Rough figures, taken from calculations and perturbed at random.

Note on the Ga-for-Si substitution at plane 3, site 4 (4-fold coordinated by Si) in a-Co0.50Si0.50-on-Si contact sample 3: shift of the electron barrier with approximate r2SCAN (Ansatz, on VASP's structure) is about 0.48 eV.
System: the Si-site Sb impurity in the amorphous overlayer of Ti0.50(Si,Ge)0.50/Si0.5Ge0.5 contact sample #3 (site #4, neighbors Ti ×5, Ge ×1, Si ×1); functional: approximate HSE06 (VASP, unrelaxed, k points: 2, spin orbit: False); shift of the electron barrier: 0.1 eV.
In this work, the shift of the electron barrier for the Sb dopant occupying Si site 1 in layer 3 of an amorphous Ti0.50(Si,Ge)0.50 contact to Si0.5Ge0.5 (3 Ge and 1 Si nearest neighbors, sample 7) at the approximate r2SCAN (VASP, relaxed, k points: 4, spin orbit: False) level is about -0.67 eV.
Checked the approximate HSE06 + spin-orbit coupling shift of the electron barrier for wide sample 6 of the Si0.5Ge0.5/amorphous Ti0.50(Si,Ge)0.50 junction with Ge replaced by C at site 6 of atomic plane 1 (neighbour shell of 1 Ti, 1 Ge and 2 Si) and got about -0.08 eV.
With approximate HSE06 + spin-orbit coupling, the shift of the electron barrier for Ge-site Ga at the junction of amorphous Ti0.50Ge0.50 with Ge (sample no. 1, layer 1, site no. 1, local environment: 1 Ti, 4 Ge) is about 0.17 eV.
As for sample 6 of the Si0.5Ge0.5/amorphous Ti0.50(Si,Ge)0.50 junction with P in place of Si at site 3 of plane 1 (adjacent to 4 Ti and 2 Si), the shift of the electron barrier with approximate r2SCAN (VASP, relaxed, force limit: 0.01) comes out at 0.12 eV.
Note on substitutional S on Ge site 5 of plane 4, with 1 Ge and 3 Si nearest neighbors, in wide sample 3 of an amorphous Ti0.50(Si,Ge)0.50 contact to Si0.5Ge0.5: shift of the electron barrier with approximate r2SCAN (VASP, relaxed) is -0.48 eV.
Entry for the As dopant occupying Si site 1 in layer 3 of an amorphous Ni0.50(Si,Ge)0.50 contact to Si0.5Ge0.5 (2 Ge and 2 Si nearest neighbors, sample 1): approximate r2SCAN (VASP, relaxed) shift of the electron barrier = about -0.59 eV.
The approximate r2SCAN (VASP, relaxed, k points: 4) data give the shift of the electron barrier for the B-for-Si substitution at plane 3, site 1 (4-fold coordinated by Si) in a-Ti0.50Si0.50-on-Si contact sample 26 as 0.31 eV.
The approximate HSE06 + spin-orbit coupling value of the shift of the electron barrier for B substituting for Ge in plane 1 at the interface of amorphous Ti0.50(Si,Ge)0.50 on Si0.5Ge0.5 (site 3, with 4 Ti, 2 Ge and 1 Si neighbors, sample 4) is 0.16 eV.
According to approximate HSE06 + spin-orbit coupling, the shift of the electron barrier for Si0.5Ge0.5 contacted by amorphous Ti0.50(Si,Ge)0.50 with gallium substituted for germanium at site 15 of the film (adjacent to 6 Ti, 1 Ge and 1 Si, wide sample 3) equals 0.04 eV.
The short answer is that the approximate r2SCAN (VASP, unrelaxed, k points: 2) shift of the electron barrier for the P-for-Si substitution at plane 3, site 1 (4-fold coordinated by Si) in a-Ti0.33Si0.67-on-Si contact sample 3 is -0.90 eV.
Approximate HSE06 + spin-orbit coupling shift of the electron barrier for Al substituting for Si in the film (site 1, 2 Ge and 2 Si neighbors) of the amorphous Ti0.50(Si,Ge)0.50/Si0.5Ge0.5 contact (sample 11): 0.21 eV.
As for the P-for-Si substitution at plane 5, site 1 (4-fold coordinated by Si) in a-Ti0.50Si0.50-on-Si contact sample 3, the shift of the electron barrier with approximate HSE06 + spin-orbit coupling comes out at about -0.55 eV.
In this work, the shift of the electron barrier for P for Si in the film (site 8, with 7 Ti and 1 Si as neighbours) at a contact of amorphous Ti0.50Si0.50 on Si, sample 1 at the approximate HSE06 + spin-orbit coupling level is 0.17 eV.
In approximate HSE06 + spin-orbit coupling, the shift of the electron barrier associated with Al for Si in plane 3 (site 4, with 4 Si as neighbours) at a contact of amorphous Ti0.33Si0.67 on Si, sample 2 is about 0.47 eV.
In the case of As substituting for Si in plane 5 (site 7, 4 Si neighbors) at the a-Ti0.50Si0.50/Si interface, wide sample 1, the shift of the electron barrier from approximate HSE06 + spin-orbit coupling is -0.35 eV.
